At the ML-r2SCAN+U level, Cu₂CoScO₅ (Cmce, No. 64) shows a conduction-band effective mass of 2.06 mₑ. At the ML-r2SCAN level, Li4Ga2S5 (P21/c) shows a conduction-band effective mass of 0.56 mₑ. According to ML-HSE06, ordered Hf₁.₅Zr₀.₅N₂O (C2/m, No. 12) has a predicted energy gap of 2.70 eV. At the ML-r2SCAN+rVV10 with HSE06 band edges level, CoSi(100) on GaSb(100) (remark: this method failed a lab check) shows a φBn of 0.59 eV. According to ML-HSE06 with spin–orbit coupling, the InAs₁₋ₓPₓ (x = 0.6875)/In₀.₁₂₅Ga₀.₈₇₅As₀.₆₂₅Sb₀.₃₇₅ heterojunction grown on InP(001) (remark: this method failed a lab check) has a conduction band offset Ec(In₀.₁₂₅Ga₀.₈₇₅As₀.₆₂₅Sb₀.₃₇₅) − Ec(InAs₀.₃₁₂₅P₀.₆₈₇₅) of 0.14 eV. At the ML-HSE06 level, Cs₆Ca₃Rh₃O₁₁ (P4mm, No. 99) shows a predicted energy gap of 1.07 eV. According to ML-r2SCAN+rVV10, Cs₆Rb₂Na₄Gd₃YBr₂₄ (P-1, No. 2) has a ΔHf of -2.06 eV atom⁻¹. At the ML-r2SCAN+rVV10 level, amorphous Sn₂₅Sb₅Te₆₂S₈ (remark: a learned potential made the glass) shows a formation energy relative to the pure elements of -0.04 eV atom⁻¹.